# Machine-learning estimates (not simulated directly)

Q: What does ML-HSE give for the strontium indium oxide SrIn<sub>2</sub>O<sub>4</sub> (Fd-3m)?
A: The formation energy per atom is -1.98 eV per atom.

Q: What does ML-r²SCAN give for the (001) facet of Ba-Cu compound BaCu (P2<sub>1</sub>/m)?
A: The work function is 2.28 eV.

Q: What does ML-r²SCAN give for amorphous Si55Ta45 oxide (remark: a learned potential made the glass)?
A: The static dielectric constant is 8.3.

Q: What does ML-GGA-PBEsol give for HgZn15 (P-6m2)?
A: The rigidity modulus is 35.9 GPa.

Q: What does ML-r²SCAN give for amorphous As45Mg30Y25 oxynitride with 8% N (remark: a learned potential made the glass)?
A: The formation energy E<sub>f</sub> is -2.60 eV per atom.

Q: What does ML-HSE give for interstitial Ce in Sr2CeS4 (Pbam) (remark: further charges may be stable)?
A: The (+/0) charge transition level above the VBM is 2.22 eV.

Q: What does ML-r²SCAN give for Zn3Si4O10(O2) (Cc)?
A: The rigidity modulus is 27.8 GPa.

Task: estimate the ML-r2SCAN with HSE06's shift result for amorphous Ta56Al44 oxide (remark: a learned potential made the glass; this method failed a lab check).
Answer: estimated optical band gap (Tauc) 4.87 eV

Q: What does ML-HSE give for Sb2TeS2 (C2/m)?
A: The optical permittivity ε<sub>opt</sub> is 12.3.

Q: What does ML-r2SCAN with HSE06's shift give for amorphous Si<sub>47</sub>P<sub>11</sub>Se<sub>26</sub>S<sub>16</sub> (remark: a learned potential made the glass; this method failed a lab check)?
A: The estimated optical band gap (Tauc) is 1.87 eV.

Q: What does ML-r2SCAN+rVV10 with HSE06 band edges give for P63/mmc Hf(0001) on Pmn21 Cu3AsS4(010) (remark: this method failed a lab check)?
A: The barrier height Φ<sub>Bn</sub> is 0.41 eV.

Task: estimate the ML-HSE result for HgAlPS (R3m).
Answer: estimated band gap E<sub>g</sub> 1.97 eV

Q: What does ML-r²SCAN give for CdZrGe2O7 (C2/c)?
A: The optical permittivity ε<sub>opt</sub> is 3.68.

Task: estimate the ML-r2SCAN+rVV10 with HSE06 band edges result for the zircon-structured ZrSiO<sub>4</sub>(100)–Al(111) interface.
Answer: barrier height Φ<sub>Bn</sub> 1.45 eV

Task: estimate the ML-r2SCAN on a learned potential's paths result for interstitial Ge diffusion in BaGeN<sub>2</sub> (Cmce) (ion charge: 3, path: the easiest).
Answer: migration barrier 0.63 eV

Q: What does ML-r2SCAN+rVV10 give for amorphous (ZnO)<sub>0.52</sub>(La<sub>2</sub>O<sub>3</sub>)<sub>0.13</sub>(WO<sub>3</sub>)<sub>0.215</sub>(SiO<sub>2</sub>)<sub>0.136</sub> (remark: a learned potential made the glass)?
A: The ΔE<sub>f</sub> is -2.50 eV per atom.